About these data: all values are estimated by a machine-learned model of the named method and are neither calculated nor measured. Some random noise has been added.

The estimated HSE06 result for the pairing energy (isolated neutral defects minus neutral pair, positive if bound) of the nearest-neighbour configuration of one Ni atom in place of a host Ge atom and substitutional Ca in Ge (Fd-3m) is 1.73 eV.
The estimated HSE06 functional places the association energy (energy released on pairing, with all species neutral) for the nearest-neighbour configuration of substitutional Au and Pt at an interstitial site in Ge (Fd-3m) at 1.53 eV.
For a system consisting of the first-neighbour pair formed by In occupying one Si site and a single Br atom replacing Ge in SiGe, ordered as zinc blende (the real alloy is random), the estimated HSE06 binding energy (energy released when two neutral defects form a neutral pair) is about 2.37 eV.
Our estimated HSE06 estimate of the stepwise interstitial binding energy for an interstitial Pd atom trapped by the Ge2V complex in silicon (remark: all defects neutral) is 3.7 eV.
Based on estimated HSE06, the defect-defect binding energy for SiGe, ordered as zinc blende (the real alloy is random) containing substitutional H on the Ge site and an interstitial Ag atom as nearest neighbours (remark: all defects neutral) is estimated at 2.87 eV.
We report the estimated HSE06 pairing energy (isolated neutral defects minus neutral pair, positive if bound) for Sb on the Si sublattice and substitutional Zn on the Si site in adjacent positions in the SiGe, ordered as zinc blende (the real alloy is random) lattice as about 1.3 eV.
The estimated HSE06 value of the total binding energy (fully separated minus clustered, neutral charge states throughout) for a cluster of two C and two Mg substituted next to a vacancy in germanium is 1.85 eV.
Next is interstitial Zr next to Na on the Si sublattice in silicon, where estimated HSE06 puts the pairing energy (isolated neutral defects minus neutral pair, positive if bound) at 3.1 eV.
The estimated HSE06 functional places the binding energy for the F_Si substitutional defect and an interstitial W atom side by side in SiGe (remark: all defects neutral) at about 2.4 eV.
